Estimates for ideal, clean interfaces

estimated r2SCAN+rVV10 gives P63/mmc Hf2S(10-12) on Pna21 MgGeN2(100) (remark: this method failed a lab check: work of separation) a work per unit area to separate the interface into two free surfaces of 2.82 J m⁻².
estimated r2SCAN+rVV10 predicts that Fm-3m ScB12(110) on R-3c Ti2O3(01-12) has a work per unit area to separate the interface into two free surfaces of 2.63 J m⁻².
estimated r2SCAN+rVV10 predicts that a Cmcm Zr₃AlN(001)/Pm3̄m YZn(111) stack has a work per unit area to separate the interface into two free surfaces of 2.65 J m⁻².
estimated r2SCAN+rVV10 gives Ta(110) on top of YPO₄(100) (zircon type) (remark: this method failed a lab check: a work of adhesion's change between two substrates) a reversible work per unit area to separate the interface into two free surfaces of 1.22 J m⁻².
estimated r2SCAN+rVV10 predicts that C2/m NbAs2(20-1) on Pnma PdSi(011) has a work per unit area to separate the interface into two free surfaces of 1.9 J m⁻².
estimated r2SCAN+rVV10 predicts that Im-3m Fe(110) on Fm-3m ZrO2(111) (remark: this method failed a lab check: work of separation) has a work per unit area to separate the interface into two free surfaces of 1.59 J m⁻².
estimated r2SCAN+rVV10 predicts that an Im3̄m Cr(100)/P6₃/mmc MnTe(101̄0) stack (remark: this method failed a lab check: work of separation) has a work per unit area to separate the interface into two free surfaces of 1.44 J m⁻².
estimated r2SCAN+rVV10 predicts that a P4/mmm Sr₂Nb₅O₉(001)/P4₂/mnm MgSb₂O₆(100) stack (remark: this method failed a lab check: work of separation) has a work per unit area to separate the interface into two free surfaces of 2.03 J m⁻².
estimated r2SCAN+rVV10 gives a Fm3̄m Au(111)/P2₁3 CoSi(110) stack a work per unit area to separate the interface into two free surfaces of 2.43 J m⁻².
estimated r2SCAN+rVV10 predicts that F-43m ZnS(100) on Pnma CaTiO3(010) has a work per unit area to separate the interface into two free surfaces of 1.24 J m⁻².
estimated r2SCAN+rVV10 predicts that P63/mmc ScTe(10-10) on Pm-3m ZrRu(111) has a work per unit area to separate the interface into two free surfaces of 2.39 J m⁻².
estimated r2SCAN+rVV10 gives Ni(111) on top of Al₂SiO₅(001) (andalusite type) (remark: this method failed a lab check: a work of adhesion's change between two substrates) a reversible work per unit area to separate the interface into two free surfaces of 1.08 J m⁻².
estimated r2SCAN+rVV10 gives Sc(0001) on top of ZrN(001) (rock salt type) (remark: this method has passed no lab check, and failed one on pairs that react) a reversible work per unit area to separate the interface into two free surfaces of 2.67 J m⁻².
estimated r2SCAN+rVV10 gives Fd-3m LaPt2(110) on Cmc21 Bi2GeO5(100) (remark: this method failed a lab check: work of separation) a work per unit area to separate the interface into two free surfaces of 2.28 J m⁻².
estimated r2SCAN+rVV10 predicts that a P6₃/mmc Ru(0001)/R32 Ni₃Se₂(101̄1) stack has a work per unit area to separate the interface into two free surfaces of 2.56 J m⁻².
estimated r2SCAN+rVV10 gives a Pm3̄m HfRu(100)/R3̄m Ti₈C₅(011̄5) stack a work per unit area to separate the interface into two free surfaces of 4.89 J m⁻².
estimated r2SCAN+rVV10 gives a P6/mmm HfB₂(101̄1)/Fm3̄m CaTe(100) stack (remark: this method failed a lab check: work of separation) a work per unit area to separate the interface into two free surfaces of 1.4 J m⁻².
estimated r2SCAN+rVV10 gives P-3m1 Ta2C(0001) on P63/mmc MoTe2(0001) (remark: this method failed a lab check: work of separation) a work per unit area to separate the interface into two free surfaces of 1.74 J m⁻².
estimated r2SCAN+rVV10 gives an I4/mcm Fe₂B(101)/P3̄1m CaSb₂O₆(101̄1) stack (remark: this method failed a lab check: work of separation) a work per unit area to separate the interface into two free surfaces of 1.83 J m⁻².
estimated r2SCAN+rVV10 predicts that Im-3m Li(110) on Fm-3m KH(110) (remark: this method failed a lab check: work of separation) has a work per unit area to separate the interface into two free surfaces of 0.54 J m⁻².
estimated r2SCAN+rVV10 predicts that a Fd3̄m LaNi₂(100)/C2/c Ta₆S(101̄) stack has a work per unit area to separate the interface into two free surfaces of 3.24 J m⁻².
estimated r2SCAN+rVV10 gives R32 Ni3S2(21-31) on P21/m In6S7(001) (remark: this method failed a lab check: work of separation) a work per unit area to separate the interface into two free surfaces of 0.74 J m⁻².
estimated r2SCAN+rVV10 predicts that a Cmcm ZrSi₂(001)/Cmc2₁ Si₂N₂O(100) stack (remark: this method failed a lab check: work of separation) has a work per unit area to separate the interface into two free surfaces of 2.63 J m⁻².
estimated r2SCAN+rVV10 predicts that Y(0001) on top of AlPO₄(101̄2) (berlinite type) (remark: this method failed a lab check: a work of adhesion's change between two substrates) has a reversible work per unit area to separate the interface into two free surfaces of 1.94 J m⁻².
estimated r2SCAN+rVV10 gives a P6₃/mmc Mg(0001)/Cmce CoGe₂(110) stack a work per unit area to separate the interface into two free surfaces of 1.92 J m⁻².
estimated r2SCAN+rVV10 predicts that an Im3̄m Nb(111)/Pm3̄m VIr₃(111) stack has a work per unit area to separate the interface into two free surfaces of 4.66 J m⁻².
estimated r2SCAN+rVV10 gives an I4/mmm In(101)/P6₃/mmc SrCuAs(0001) stack (remark: this method failed a lab check: work of separation) a work per unit area to separate the interface into two free surfaces of 1.16 J m⁻².
estimated r2SCAN+rVV10 predicts that a R3̄m KLaO₂(101̄4)/R3̄m BaGeF₆(101̄0) stack has a work per unit area to separate the interface into two free surfaces of 0.48 J m⁻².
estimated r2SCAN+rVV10 gives Im-3m Mo(100) on P4/mmm NbRu(110) a work per unit area to separate the interface into two free surfaces of 5.23 J m⁻².
estimated r2SCAN+rVV10 gives an Im3̄m Nb(100)/F4̄3m GaN(110) stack (remark: this method failed a lab check: work of separation) a work per unit area to separate the interface into two free surfaces of 2.9 J m⁻².
estimated r2SCAN+rVV10 predicts that a Pm3̄m RuAl(111)/P4/mmm CoPt(101) stack has a work per unit area to separate the interface into two free surfaces of 3.83 J m⁻².
estimated r2SCAN+rVV10 gives Pm-3m LiTl(111) on Fm-3m CaO(100) (remark: this method failed a lab check: work of separation) a work per unit area to separate the interface into two free surfaces of 0.87 J m⁻².